Within ML-r²SCAN+rVV10, amorphous As15Si12Te73 (remark: a learned potential made the glass) is found to have a formation energy of 0.08 eV/atom.
amorphous CoAlNbW alloy (atomic ratio Co:Al:Nb:W = 53:30:9:8) was studied in ML-r2SCAN meta-GGA (remark: a learned potential made the glass), where its formation energy equals -0.08 eV/atom.
a-Si–B–O–N (29.6 at.% Si, 8.8 at.% B, 40 at.% O and 21.6 at.% N) was studied in ML-r²SCAN+rVV10 (remark: a learned potential made the glass), where its formation energy equals -2.12 eV/atom.
a-Ga–Al–P–O (18.3 at.% Ga, 17.9 at.% Al, 2.7 at.% P and 61.1 at.% O) was studied in ML-r²SCAN+rVV10 (remark: a learned potential made the glass), where its formation energy equals -2.58 eV/atom.
Within ML-r²SCAN+rVV10, a-La–Y–O (30 at.% La, 10 at.% Y and 60 at.% O) (remark: a learned potential made the glass) is found to have a formation energy of -3.69 eV/atom.
Within ML-r2SCAN meta-GGA, amorphous Cu72Ta23Al5 (remark: a learned potential made the glass) is found to have a formation energy of 0.10 eV/atom.
a-Al–Hf–O (32.1 at.% Al, 6.6 at.% Hf and 61.3 at.% O) was studied in ML-r²SCAN+rVV10 (remark: a learned potential made the glass), where its formation energy equals -3.32 eV/atom.
a-Al–Y–Ga–O (22 at.% Al, 9.2 at.% Y, 8.8 at.% Ga and 60 at.% O) was studied in ML-r²SCAN+rVV10 (remark: a learned potential made the glass), where its formation energy equals -3.11 eV/atom.
Within ML-r²SCAN+rVV10, a-Te–Bi–O (21.7 at.% Te, 13.9 at.% Bi and 64.3 at.% O) (remark: a learned potential made the glass) is found to have a formation energy of -1.20 eV/atom.
a-GeAsSeS (atomic ratio Ge:As:Se:S = 46:37:10:7) was studied in ML-r²SCAN+rVV10 (remark: a learned potential made the glass), where its formation energy equals 0.04 eV/atom.
Within ML-r2SCAN meta-GGA, a-FeCoPN (atomic ratio Fe:Co:P:N = 74:9:7:10) (remark: a learned potential made the glass) is found to have a formation energy of 0.01 eV/atom.
Within ML-r²SCAN+rVV10, a-GaNH (atomic ratio Ga:N:H = 25:64:11, ρ = 2.869 g/cm³) (remark: a learned potential made the glass) is found to have a formation energy of -0.02 eV/atom.
amorphous FeZrP alloy (atomic ratio Fe:Zr:P = 81:5:14) was studied in ML-r2SCAN meta-GGA (remark: a learned potential made the glass), where its formation energy equals -0.09 eV/atom.
Within ML-r²SCAN+rVV10, a-Ga–Al–Li–O (32.5 at.% Ga, 6.5 at.% Al, 1.6 at.% Li and 59.3 at.% O) (remark: a learned potential made the glass) is found to have a formation energy of -2.20 eV/atom.
amorphous As24S43Se33 was studied in ML-r²SCAN+rVV10 (remark: a learned potential made the glass), where its formation energy equals 0.02 eV/atom.
amorphous Ti68Al18Ba14 oxide was studied in ML-r²SCAN+rVV10 (remark: a learned potential made the glass), where its formation energy equals -3.35 eV/atom.
Within ML-r2SCAN meta-GGA, amorphous W39Ni26Ta24Y11 (remark: a learned potential made the glass) is found to have a formation energy of 0.20 eV/atom.
Within ML-r2SCAN meta-GGA, amorphous ZrNiB alloy (atomic ratio Zr:Ni:B = 41:31:28) (remark: a learned potential made the glass) is found to have a formation energy of -0.39 eV/atom.
Within ML-r²SCAN+rVV10, a-Si–Ge–O (29.3 at.% Si, 4 at.% Ge and 66.7 at.% O) (remark: a learned potential made the glass) is found to have a formation energy of -2.82 eV/atom.
Within ML-r²SCAN+rVV10, a-Ga–Hf–O (27.3 at.% Ga, 10.6 at.% Hf and 62.1 at.% O) (remark: a learned potential made the glass) is found to have a formation energy of -2.53 eV/atom.
Within ML-r2SCAN meta-GGA, a-GaZrHfB (atomic ratio Ga:Zr:Hf:B = 15:13:8:64) (remark: a learned potential made the glass) is found to have a formation energy of -0.32 eV/atom.
amorphous Ge29As27Se44 was studied in ML-r²SCAN+rVV10 (remark: a learned potential made the glass), where its formation energy equals -0.08 eV/atom.
a-SiC:H (9 at.% Si, 63 at.% C and 28 at.% H, ρ = 2.226 g/cm³) was studied in ML-r²SCAN+rVV10 (remark: a learned potential made the glass), where its formation energy equals 0.30 eV/atom.
a-Si–B–O–N (21 at.% Si, 18.6 at.% B, 41 at.% O and 19.3 at.% N) was studied in ML-r²SCAN+rVV10 (remark: a learned potential made the glass), where its formation energy equals -2.12 eV/atom.